pretty sure the ML-estimated thermal conductivity of Zr1.12Rh0.0294Ir0.9506Sb0.9 is 2.89 W m⁻¹ K⁻¹
pretty sure the ML-estimated thermal conductivity of NdTlS2 is 0.80 W m⁻¹ K⁻¹
pretty sure the ML-estimated thermal conductivity of YbBa2Sb2 is 0.87 W m⁻¹ K⁻¹
pretty sure the ML-estimated thermal conductivity of LaAl3H10SO10 is 6.2 W m⁻¹ K⁻¹